{"compound": "K3Lu2Tl2Au3Se10", "space_group": "Amm2", "method": "ML-r2SCAN+rVV10", "predicted least direct gap [eV]": 1.06}
{"compound": "rhombohedral LiPb(11-20)/cubic K2Se(111) interface", "method": "ML-r2SCAN+rVV10", "interface dipole [eV]": 2.16}
{"compound": "InPt4Ca2Ge3", "space_group": "P-4m2", "method": "ML-r2SCAN", "elastic constant (C13) [GPa]": 110}
{"compound": "Pb2InNpBr8", "space_group": "P2/m", "method": "ML-r2SCAN+rVV10 shifted to the HSE06 gap", "onset of direct absorption at 1 per μm [eV]": 3.19}